# Estimates from a network trained on simulations for real and hypothetical materials (not calculations)

Task: estimate the ML-DFT (r2SCAN) result for MoHoO₄Cl (space group C2/m).
Answer: polaronic binding energy of a conduction electron 187 meV

Q: What does ML-DFT (r2SCAN) give for FeSr₃GeN₄ (space group Pnna)?
A: The polaronic binding energy of a conduction electron is 82 meV.